Estimates for ideal, clean interfaces

## film of Mo(100) on α-W(111)
ML-estimated r2SCAN+rVV10 results
work per unit area to separate the interface into two free surfaces: 5.7 J/m2

## film of Ti₆Ge₅(010) on TiIr₃(110)
ML-estimated r2SCAN+rVV10 results
work per unit area to separate the interface into two free surfaces: 5.53 J/m2

## film of Sr(10-10) on Sc₂C(0001)
ML-estimated r2SCAN+rVV10 results
work per unit area to separate the interface into two free surfaces: 1.38 J/m2

## film of WSe₂(0001) on CaAgP(10-10)
ML-estimated r2SCAN+rVV10 results
work per unit area to separate the interface into two free surfaces: 0.59 J/m2

## film of α-W(100) on Be(10-10)
ML-estimated r2SCAN+rVV10 results
work per unit area to separate the interface into two free surfaces: 4.69 J/m2

## film of HfMo₂(111) on ScPtSb(110)
ML-estimated r2SCAN+rVV10 results
remark: this method failed a lab check: work of separation
work per unit area to separate the interface into two free surfaces: 3.11 J/m2

## Pm-3m Pd3Sn(111) on I41/amd Sn(100)
ML-estimated r2SCAN+rVV10 results
work per unit area to separate the interface into two free surfaces: 2.05 J/m2

## film of ScSe(100) on Mo₃Si(100)
ML-estimated r2SCAN+rVV10 results
work per unit area to separate the interface into two free surfaces: 2.07 J/m2

## film of CuAu₃(111) on CuS(0001)
ML-estimated r2SCAN+rVV10 results
work per unit area to separate the interface into two free surfaces: 1.52 J/m2

## film of CoB(210) on Ge(100)
ML-estimated r2SCAN+rVV10 results
remark: this method failed a lab check: work of separation
work per unit area to separate the interface into two free surfaces: 2.73 J/m2

## film of HfSi(210) on NiSi(011)
ML-estimated r2SCAN+rVV10 results
work per unit area to separate the interface into two free surfaces: 2.91 J/m2

## film of hexagonal CdS(0001)A on Sr₂NI(0001)
ML-estimated r2SCAN+rVV10 results
work per unit area to separate the interface into two free surfaces: 0.75 J/m2